A fitted model's guesses for materials that may not exist (not first-principles results):

SiAs4Te7 (space group P-3m1), missing As atom by ML-r2SCAN+rVV10 with HSE06 band edges (remark: further charges may be stable) => E_CBM - E(0/1-) 0.4 eV
Cu2CdSnS4 (space group I-42m), missing Cu atom by ML-DFT-HSE06 (remark: further charges may be stable) => E_CBM - E(0/1-) 1.0 eV
ZnBe3Te4 (space group P-43m), N dopant on a Te site by ML-r2SCAN with HSE06 band edges (remark: further charges may be stable) => E_CBM - E(0/1-) 2.6 eV
KSmSiS4 (space group P2_12_12_1), Mg dopant on a Sm site by ML-r2SCAN+rVV10 with HSE06 band edges (remark: further charges may be stable; 4f levels left out) => E_CBM - E(0/1-) 2.7 eV
BaMg3TiN4 (space group Cm), Li dopant on a Mg site by ML-r2SCAN with HSE06 band edges (remark: further charges may be stable) => E_CBM - E(0/1-) 2.7 eV
BaCu2SnS4 (space group P3_121), Sb dopant on a Sn site by ML-DFT-HSE06 (remark: further charges may be stable) => E_CBM - E(0/1-) 0.5 eV
AgMg2AlSe4 (space group I-42m), Cr dopant on a Mg site by ML-DD-RSH-CAM (remark: further charges may be stable) => E_CBM - E(0/1-) 0.7 eV
Pr2Mo3O12 (space group Pba2), Au dopant on a Pr site by ML-r2SCAN with HSE06 band edges (remark: further charges may be stable; 4f levels left out) => E_CBM - E(0/1-) 2.7 eV
MnIn2SnP4 (space group I-42m), C dopant on a P site by ML-DD-RSH-CAM (remark: further charges may be stable) => E_CBM - E(0/1-) 1.4 eV
CdZn3S4 (space group P-43m), Cr dopant on a Zn site by ML-DFT-HSE06 (remark: further charges may be stable) => E_CBM - E(0/1-) 0.3 eV
SmMoO4Cl (space group C2/m), antisite O on the Cl sublattice by ML-DFT-HSE06 (remark: further charges may be stable; 4f levels left out) => E_CBM - E(0/1-) 1.8 eV
ZnP2 (space group I4122), Rh on P's site by ML-r2SCAN with HSE06 band edges (remark: further charges may be stable) => E_CBM - E(0/1-) 0.6 eV
Zn2WO4 (space group C2/c), Tm dopant on a W site by ML-r2SCAN with HSE06 band edges (remark: further charges may be stable; 4f levels left out) => E_CBM - E(0/1-) 1.8 eV
AgAlS2 (space group I-42d), Mn on Al's site by ML-DD-RSH-CAM (remark: further charges may be stable) => E_CBM - E(0/1-) 2.4 eV
LiSbF6 (space group R-3), Te dopant on a Sb site by ML-r2SCAN with HSE06 band edges (remark: further charges may be stable) => E_CBM - E(0/1-) 2.0 eV
AgZn2InTe4 (space group I-42m), Fe on Zn's site by ML-DFT-HSE06 (remark: further charges may be stable) => E_CBM - E(0/1-) 0.2 eV